Estimated by a model fitted to DFT

| compound | functional | remark | result |
|---|---|---|---|
| AlInN2(100) [wurtzite (11-20)] covered by tetragonal YSi2(001) | ML-r²SCAN+rVV10 | this method failed a lab check: work of separation | work of separation per unit area 2.4 J/m2 |
| TaNi3(100) covered by FeNi3(111) | ML-r²SCAN+rVV10 | - | work of separation per unit area 5.3 J/m2 |
| Pt2Si(100) covered by LaRh2(100) | ML-r²SCAN+rVV10 | - | work of separation per unit area 3.1 J/m2 |
| GeSe(100) covered by K3Sb(10-11) | ML-r²SCAN+rVV10 | - | work of separation per unit area 0.6 J/m2 |
| Rb2Se3(010) covered by ScS(100) | ML-r²SCAN+rVV10 | this method failed a lab check: work of separation | work of separation per unit area 0.5 J/m2 |
| interface between Sn(100) and calcite-structured CaCO3(10−14) | ML-r²SCAN+rVV10 | this method failed a lab check: a work of adhesion's change between two substrates | interface separation energy 0.3 J/m2 |
| NiAl(110) covered by RuO2(110) | ML-r²SCAN+rVV10 | - | work of separation per unit area 2.6 J/m2 |
| P6/mmm LaGa2(0001) on Cmcm FeAl6(001) | ML-r²SCAN+rVV10 | - | work of separation per unit area 2.4 J/m2 |
| Ba3P4(010) covered by Ag3Sn(001) | ML-r²SCAN+rVV10 | this method failed a lab check: work of separation | work of separation per unit area 0.9 J/m2 |
| AlGaN2(100) [wurtzite (11-20)] covered by LaTaO4(100) | ML-r²SCAN+rVV10 | - | work of separation per unit area 1.4 J/m2 |
| Fm-3m Cu(110) on R-3m Pt2Te3(0001) | ML-r²SCAN+rVV10 | - | work of separation per unit area 1.4 J/m2 |
| P-6m2 MoC(11-20) on P4/mbm V3B2(100) | ML-r²SCAN+rVV10 | - | work of separation per unit area 5.1 J/m2 |
| interface between La(001) and niobium monoxide-structured NbO(110) | ML-r²SCAN+rVV10 | this method has passed no lab check, and failed one on pairs that react | interface separation energy 3 J/m2 |
| interface between Sc(0001) and FeB-structured ZrSi(111) | ML-r²SCAN+rVV10 | this method has passed no lab check, and failed one on pairs that react | interface separation energy 3 J/m2 |
| LiH(100) covered by SnF3(100) | ML-r²SCAN+rVV10 | - | work of separation per unit area 0.5 J/m2 |
| P4/nmm TaMoN(001) on Pm-3m CuAu3(100) | ML-r²SCAN+rVV10 | - | work of separation per unit area 1.9 J/m2 |
| SrHfO3(001) covered by cubic CuI(110) | ML-r²SCAN+rVV10 | - | work of separation per unit area 0.8 J/m2 |
| Ba2BiSbO6(11-20) covered by SrAs(10-10) | ML-r²SCAN+rVV10 | - | work of separation per unit area 1.6 J/m2 |
| Cu2CdSiTe4(001) covered by YPd3(100) | ML-r²SCAN+rVV10 | this method failed a lab check: work of separation | work of separation per unit area 1.7 J/m2 |
| LaSe(100) covered by Cu(111) | ML-r²SCAN+rVV10 | - | work of separation per unit area 1.7 J/m2 |
| BaMg2P2(10-11) covered by NdSe2(100) | ML-r²SCAN+rVV10 | - | work of separation per unit area 0.8 J/m2 |
| Pm-3m FeCo(110) on Fm-3m InTe(110) | ML-r²SCAN+rVV10 | - | work of separation per unit area 2 J/m2 |
| ScPd3(111) covered by BaAg5(0001) | ML-r²SCAN+rVV10 | - | work of separation per unit area 2.6 J/m2 |
| P4/mmm FePt(101) on Pm-3n V3Si(110) | ML-r²SCAN+rVV10 | - | work of separation per unit area 4.4 J/m2 |